Machine-learning estimates, not calculations

| Compound | Symmetry | Case | Method | Binding energy (positive if they attract) (Fermi level at the host's own trapped hole's level) [eV] |
|---|---|---|---|---|
| beta-Ga2O3 | C2/m | Br on O's site next to Zr on Ga's site | ML-predicted HSE06 | -0.77 |